1. HfSi2Ta2 (P4/mbm): ML-r2SCAN real permittivity ε′ at 633 nm 2.6
2. Ba16CaIn2Pt3 (R3m): ML-r2SCAN real permittivity ε′ at 633 nm -5.4
3. Ir3TiY2 (P6_3/mmc): ML-r2SCAN real permittivity ε′ at 633 nm 4.1
4. FeGeHf (C2/m): ML-r2SCAN real permittivity ε′ at 633 nm 3.6
5. MgSbTeV (P-3m1): ML-r2SCAN+rVV10 real permittivity ε′ at 633 nm 11.1
6. Sc4Ni2PdGa (R-3m): ML-r2SCAN real permittivity ε′ at 633 nm 0.9
7. NbWMoCr (F-43m): ML-r2SCAN real permittivity ε′ at 633 nm 3.4
8. BaY2Si4 (Immm): ML-r2SCAN real permittivity ε′ at 633 nm 3.2